Crystal & Space group & Theory & Remark & Result \\
\hline
BaNaO7Si2 & No. 63 & ML-r2SCAN+U & - & shear modulus 28.7 GPa \\
54.9SiO2-41.5TiO2-3.6Y2O3 glass (mol%) & - & an ML model of a learned potential & - & density 3.01 g/cm³ \\
cubic NaF (100) on a cubic InP (110) substrate & - & ML-r2SCAN+rVV10 with HSE06 band edges & - & valence offset (film less substrate) -4.52 eV \\
Ge0.5Si0.5O1.021N0.653 glass & - & ML-r2SCAN with HSE06's shift & a learned potential made the glass; this method failed a lab check & predicted Tauc gap 4.06 eV \\
CoMnP2Zr & No. 191 & ML-DFT (r2SCAN) & - & phonon-limited resistivity at 300 K 52 μΩ cm \\
64.6HfO2-31.2TiO2-4.2Y2O3 glass (mol%) & - & ML-r2SCAN+rVV10 & a learned potential made the glass & formation energy -3.63 eV/atom \\
Al12Ca2Pd7 & No. 174 & ML-DFT (r2SCAN) & - & plasma frequency 3.82 eV \\
F6KMoSr & No. 163 & ML-r2SCAN+U & without LO-TO splitting & top optical phonon 510 cm-1 \\
Ga0.25Al0.75As/GaAs interface (substrate: AlP(001)) & - & ML-HSE06 + spin-orbit coupling & this method failed a lab check & electron barrier from the first layer into the second 0.26 eV \\
AlB2Sb2RhO9 & P1 & ML-DD-RSH-CAM with spin-orbit coupling & - & predicted band gap 4.04 eV \\
(0 1 0)-oriented BeMg3S4 surface & No. 31 & ML-DFT (r2SCAN) & - & surface energy 0.57 J/m2 \\
Ga0.9375Al0.0625As/GaP0.8125As0.1875 interface (substrate: GaP(001)) & - & ML-HSE06 + spin-orbit coupling & this method failed a lab check & hole barrier from the first layer into the second 0.52 eV \\
Al2GaH3Br8Cl4 & P1 & ML-r2SCAN+U+rVV10 & - & energy of formation -1.00 eV/atom \\
(10-10)-oriented CuFe5 surface & No. 164 & ML-DFT (r2SCAN) & - & work function 4.19 eV \\
Tb2O2Te & Cmce & ML-hybrid DFT (HSE06) & 4f levels left out & predicted band gap 2.16 eV \\
trigonal SrMg2N2 (0001) on a tetragonal Pb2ZrTiO6 (110) [perovskite (100)] substrate & - & ML-r2SCAN+rVV10 with HSE06 band edges & - & valence offset (film less substrate) 1.11 eV \\